In₂Se₅ [C2, #5] | ML-DD-RSH-CAM with spin-orbit coupling | predicted Eg: 2.07 eV
Tl₂Ag₂US₄ [C2/m, #12] | ML-r2SCAN (remark: without LO-TO splitting) | highest Γ-point phonon frequency: 287 cm⁻¹
Y₅VNi₂BTe₁₀ [Cm, #8] | ML-r2SCAN+rVV10 | predicted Eg: 0.00 eV
RbGdF4 [P4/mmm] | ML-r2SCAN | electron effective mass: 18.0 m0
MnIr(101) on a CaF₂(111) substrate | ML-r2SCAN+rVV10 (remark: this method failed a lab check) | W_sep: 0.69 J m⁻²
Li7OsO6 [P1], (10-1) surface, from the bulk band edges | ML-r2SCAN+rVV10 | valence band maximum below the vacuum level: 3.43 eV
S [C2/c, #15], S hopping between interstitial positions, path: the easiest | ML-r2SCAN+rVV10 on a learned potential's paths | barrier height for migration: 0.49 eV
Rb₆Cd₂O₂(O₂)₃ [P6̄m2, #187], (213̄1) surface plane | ML-r2SCAN+rVV10 | valence band maximum below the vacuum level: 2.52 eV
NiSb₂(101) on a MnAl(101) substrate | ML-r2SCAN+rVV10 (remark: this method failed a lab check) | W_sep: 1.92 J m⁻²
Y12Zr6Nb4Cu3Sn2 [Cmmm] | ML-r2SCAN | shear modulus G: 33.2 GPa
LaSc₀.₇₅Ga₀.₂₅O₃/KSbO₃ heterojunction, pseudomorphic on BiLuO₃(001) | an ML model of a dielectric-dependent hybrid + spin-orbit coupling (remark: this method failed a lab check) | conduction band step from LaGa₀.₂₅Sc₀.₇₅O₃ to KSbO₃: -4.04 eV
Y₂SiO₅(001) with a RuAl(110) overlayer | ML-r2SCAN+rVV10 (remark: this method failed a lab check) | W_sep: 1.13 J m⁻²
amorphous Si–H (91 at.% Si and 9 at.% H, ρ = 2.207 g/cm³) | ML-r2SCAN+rVV10 (remark: a learned potential made the glass) | Young's modulus E: 104 GPa
PrHfSbO₆ [P312, #149], (101̄1) surface plane | ML-r2SCAN (remark: 4f levels left out) | valence band maximum below the vacuum level: 6.74 eV
CaMgBiHF₆ [C2/c, #15] | ML-r2SCAN | electron effective mass: 1.75 m0
GaAs/Ga₀.₅₆₂₅Al₀.₄₃₇₅As heterojunction, pseudomorphic on Ge(001) | ML-HSE06 + spin-orbit coupling (remark: this method failed a lab check) | conduction band step from GaAs to Al₀.₄₃₇₅Ga₀.₅₆₂₅As: 0.35 eV
87.6SiO2-9.6Ta2O5-2.8Sc2O3 glass (mol%) | ML-r2SCAN (remark: a learned potential made the glass) | energy of formation per atom: -2.95 eV/atom
topaz-type Al₂GeO₄F₂, Cr atom occupying an Al lattice site | ML-HSE06 (remark: further charges may be stable) | E(0/1+) - E_VBM: 1.10 eV
RaZn₁₂Cu₃Bi₂ [P4/mmm, #123], (001) surface plane | ML-r2SCAN | vacuum work function: 2.14 eV
Ti₆Sn₇O₂₆ [P4̄2₁m, #113], (101) surface plane | ML-r2SCAN | valence band maximum below the vacuum level: 7.56 eV
CuInSe₂(101) grown on Ba₃As₂O₈(0001) | ML-r2SCAN+rVV10 with HSE06 band edges | valence band step from Ba₃As₂O₈ to CuInSe₂: 1.21 eV
In₄Co₆Si₂₀Mo₅ [P6̄2c, #190], (101̄1) surface plane | ML-r2SCAN | vacuum work function: 4.52 eV
C₆H₅K₂NaO₇ [P1̄, #2], N atom occupying an O lattice site | ML-DD-RSH-CAM (remark: further charges may be stable) | E(0/1+) - E_VBM: 4.00 eV
O dissolved in Al at 800 K | ML-r2SCAN | free energy of solute segregation to grain boundaries: -0.30 eV
HfW2 on AlGaN2(10-10) | ML-r2SCAN with HSE06 band edges (remark: this method failed a lab check) | Ec − EF at the interface: 1.58 eV
NaTlF₄ [P3₁21, #152], F vacancy defect | ML-HSE06 (remark: further charges may be stable) | E(0/1+) - E_VBM: 3.90 eV
Sc₅In₂Sb₂ [P3̄m1, #164] | ML-r2SCAN+rVV10 | predicted Eg: 0.00 eV
Ba₂LiZrS₅ [Cmc2₁, #36] | ML-r2SCAN+rVV10 | plasma energy: 1.54 eV
ZnSe(110)/ZrZn₂ interface | ML-r2SCAN | interfacial energy per unit area (γ_int): 0.36 J m⁻²
RbH(100) grown on Ba₂OTe(001) | ML-r2SCAN+rVV10 with HSE06 band edges | valence band step from Ba₂OTe to RbH: -0.64 eV
Ca₂FePtN [P4/mmm, #123] | ML-r2SCAN | plasma energy: 2.74 eV
HfMo15Rh16 [C2], (331) surface | ML-r2SCAN | γ_surf: 2.76 J m⁻²